Ag2SnMgO4 in I-4; ML-r2SCAN+rVV10; bulk modulus B 95 GPa
Zr2PdC in Cmcm; ML-r2SCAN+rVV10; bulk modulus B 170 GPa